Estimated by a model fitted to DFT

Within ML-predicted r²SCAN+rVV10, Y4C5(100)/Bi2O2S(110) (remark: this method failed a lab check: work of separation) is found to have a work of separation of 1.7 J/m^2.